Surrogate-model predictions

| Crystal | Symmetry | System | Theory | Result |
|---|---|---|---|---|
| Hf0.5Zr0.5O2 in hafnia's polar orthorhombic form, with Hf and Zr in alternate (001) planes | - | N occupying one O site and C substituting for Hf on neighbouring sites | surrogate HSE06 | binding energy (positive if they attract) (between neutral defects) 1.24 eV |
| monoclinic HfO2 | - | nearest-neighbor pair of rhenium replacing a hafnium atom and a Na_Hf substitution | ML-HSE06 | binding energy (positive if they attract) (between neutral defects) 6.44 eV |
| wurtzite GaN | - | C atom occupying a N site next to Hf in place of one Ga atom | estimated HSE06 | binding energy (positive if they attract) (Fermi level at the valence band's top) -0.29 eV |
| zinc-blende ZnSe | - | substitutional P on the Zn sublattice beside Ge replacing a Zn atom | ML-estimated HSE06 | pair binding energy for a Fermi level at the conduction band's bottom 0.41 eV |
| zinc-blende Si₀.₅Ge₀.₅ | - | pair made of vanadium replacing silicon and indium replacing germanium, ordered alloy phase | ML-predicted HSE06 | pairing energy for neutral pair from neutral constituents (> 0 is attractive) 0.87 eV |
| C | Fd-3m | Be at a C site next to Cl in place of one C atom | ML-estimated HSE06 | fixed-charge binding energy for Be_C(-1) + Cl_C(+3) → Be_C–Cl_C(+2) 5.02 eV |
| CuAu-I ordered InGaAs2 | P-4m2 | nearest-neighbour configuration of B on the Ga sublattice and a single Ti atom replacing Ga, an ordered alloy | ML-predicted HSE06 | binding energy evaluated at mid-gap -0.04 eV |
| bixbyite In2O3 | - | Ca_In-In_i pair | ML-predicted HSE06 | binding energy (Fermi level at mid-gap) 2.25 eV |
| 4H-SiC | - | complex of a Si atom occupying a C site and a vacant C site | ML-predicted HSE06 | pair binding energy (Si_C(0) + v_C(0) → Si_C–v_C(0)) 1.21 eV |
| α-Al2O3 | - | Cu_Al-N_i complex | ML-predicted HSE06 | complex binding energy for total charge -3 -0.51 eV |
| Si2N2O | Cmc21 | Na on Si's site next to P on Si's site | estimated HSE06 | binding energy (positive if they attract) (Na_Si(-3) + P_Si(-1) → Na_Si–P_Si(-4)) -0.54 eV |
| cubic BAs | F-43m | selenium atom occupying an arsenic site paired with a vacant arsenic site | ML-estimated HSE06 | complex binding energy with E_F at the valence band's top -0.26 eV |
| monoclinic ZrO2 | - | complex of substitutional lutetium on the zirconium sublattice and an extra, interstitial potassium atom | estimated HSE06 | binding energy in the neutral charge state 4.98 eV |
| 2H-MoS2 | P63/mmc | complex of a Na interstitial and an O interstitial | estimated HSE06 | energy released by the reaction Na_i(+1) + O_i(0) → Na_i–O_i(+1) 0.19 eV |
| ZrSiO4 | I41/amd | substitutional molybdenum on the zirconium sublattice next to an extra, interstitial nitrogen atom | surrogate HSE06 | binding energy with pair and constituents neutral 1.93 eV |
| silicon | - | Ag_Si-B_Si pair | ML-estimated HSE06 | complex binding energy with E_F at the conduction band's bottom -0.11 eV |
| rutile SnO2 | P42/mnm | Ba_Sn-Ga_Sn pair | ML-estimated HSE06 | binding energy (positive if they attract) (Fermi level at the valence band's top) 0.92 eV |
| β-Ga2O3 | - | C on O's site next to Se on O's site | ML-predicted HSE06 | binding energy (attraction positive) for C_O(+2) + Se_O(0) → C_O–Se_O(+2) 0.67 eV |
| α-quartz SiO2 | - | interstitial Cr as a nearest neighbour of substitutional Hf on the Si site | estimated HSE06 | binding energy of the +1 complex 0.3 eV |
| β-Si3N4 | - | Re substituting for Si as a nearest neighbour of a single S atom replacing N | ML-predicted HSE06 | defect-pair binding energy for Re_Si(0) + S_N(+1) → Re_Si–S_N(+1) 0.69 eV |
| germanium | - | complex of F at a Ge site and In on the Ge site | ML-estimated HSE06 | stabilization energy of the pair in F_Ge(+2) + In_Ge(-1) → F_Ge–In_Ge(+1) 1.69 eV |
| wurtzite AlN | P63mc | Re_Al substitution paired with an extra, interstitial aluminum atom | ML-estimated HSE06 | energy lowering upon pairing, Re_Al(0) + Al_i(+2) → Re_Al–Al_i(+2) 2.35 eV |
| tetragonal SrTiO3 | - | one C atom in place of a host O atom paired with interstitial Li at nearest-neighbour distance | ML-estimated HSE06 | binding energy (positive if they attract) (Fermi level at the conduction band's bottom) 0.11 eV |
| zinc-blende GaAs | F-43m | F occupying one As site with an extra Li atom between lattice sites as its nearest neighbour | ML-predicted HSE06 | binding energy evaluated at the conduction band's bottom 1.35 eV |
| HfSiO4 | I41/amd | Fe substituting for Hf beside F on the O site | ML-HSE06 | binding energy (positive if they attract) (Fermi level at the conduction band's bottom) -0.25 eV |
| rutile GeO2 | - | sulfur atom occupying an oxygen site paired with zirconium in place of one germanium atom | surrogate HSE06 | neutral-state association energy -0.23 eV |
| zinc-blende GaSb | F-43m | Mn on Ga's site next to Si on Sb's site | ML-HSE06 | reaction energy gain for Mn_Ga(0) + Si_Sb(-1) → Mn_Ga–Si_Sb(-1) 0.04 eV |
| rutile TiO2 | - | 1NN complex of interstitial Co with a single Sc atom replacing Ti | ML-predicted HSE06 | complex binding energy, Sc_Ti(0) + Co_i(+3) → Sc_Ti–Co_i(+3) 0.31 eV |